ScSi$_{3}$N$_{5}$ (Pnma), (111) surface plane / ML-r2SCAN / E$_{surf}$: 2.1 J/m^2
SrCaSc$_{2}$O$_{5}$ (strontium calcium scandium oxide) (P4/mmm), O diffusion via vacancies, ion charge: -2, path: the easiest / ML-r²SCAN on a learned potential's paths / migration energy ΔE$_{m}$: 0.5 eV